Estimated by a model fitted to DFT

4H-SiC, V_C-Mn_i complex; estimated HSE06; binding energy of the pair in charge state +1 3.27 eV
α-quartz SiO2 [P3221], Se_O-H_i pair; ML-HSE06; binding energy (positive if they attract) (Fermi level at the conduction band's bottom) 0.56 eV
monoclinic HfO2, B_Hf-Ba_Hf complex; ML-predicted HSE06; fixed-charge binding energy (q = -1) 2.43 eV
diamond cubic Si [Fd-3m], interstitial Na next to interstitial vanadium (V, which isn't a vacancy); ML-HSE06; pair binding energy ((Na_i-vanadium_i)^1+ from Na_i^1+ + vanadium_i^0, energy cost of separating the pair) 0.34 eV
α-Al2O3, Ga_O-N_O pair; estimated HSE06; binding energy when E_F lies at the conduction band's bottom -0.61 eV
2H-MoS2, vacant S site immediately neighbouring one In atom in place of a host Mo atom; ML-predicted HSE06; binding energy (positive if they attract) (In_Mo(-1) + v_S(0) → In_Mo–v_S(-1)) 0.57 eV
wurtzite AlN [P63mc], Mg on Al's site next to Si on N's site; estimated HSE06; charge-conserving binding energy for Mg_Al(-1) + Si_N(+3) → Mg_Al–Si_N(+2) 2.36 eV
HfZrO4 [Pc], nearest-neighbor pair of a Cu interstitial and interstitial Be, an ordered alloy; surrogate HSE06; energy lowering upon pairing, Be_i(+2) + Cu_i(+2) → Be_i–Cu_i(+4) -0.49 eV
cuprite (Cu2O), N substituting for O next to a Li_i interstitial; estimated HSE06; charge-conserving binding energy for N_O(0) + Li_i(+1) → N_O–Li_i(+1) 0.22 eV
wurtzite GaN, Be_Ga-Cl_N pair; surrogate HSE06; binding energy (attraction positive) for Be_Ga(-1) + Cl_N(+2) → Be_Ga–Cl_N(+1) 1.99 eV
monoclinic ZrO2 [P21/c], Ni on Zr's site next to interstitial vanadium (V, which isn't a vacancy); ML-estimated HSE; binding energy (positive if they attract) (Ni_Zr(-2) + vanadium_i(0) → Ni_Zr–vanadium_i(-2)) 1.06 eV
rutile SnO2, nearest-neighbor pair of a copper atom at an interstitial site and a C_Sn substitution; estimated HSE06; fixed-charge binding energy (q = +1) 1.49 eV